crystal; method; remark; work of separation [J/m²]
Ca(111)/Mo-terminated Mo3Si(001) (A15 type); ML-r²SCAN+rVV10; this method failed a lab check; 2.27
Zn(0001) on W2C(101) (ζ-Fe2N structure); ML-r²SCAN+rVV10; this method failed a lab check; 2.65
Li(110)/ZrO2-terminated BaZrO3(001) (cubic perovskite type); ML-r²SCAN+rVV10; this method failed a lab check; 1.16
Tl(0001) on LiF(110) (rock salt structure); ML-r²SCAN+rVV10; this method failed a lab check; 0.33
Zn(0001)/V2C(110) (ζ-Fe2N type); ML-r²SCAN+rVV10; this method failed a lab check; 3.11
Ni(001)/Sc-terminated ScB2(0001) (aluminium diboride type); ML-r²SCAN+rVV10; this method failed a lab check; 4.59
Cr(110) on NbO(110) (niobium monoxide structure); ML-r²SCAN+rVV10; this method failed a lab check; 3.38
Y(0001) on Ta-ended Ta2N(10−11) (ε-Fe2N structure); ML-r²SCAN+rVV10; this method failed a lab check; 3.53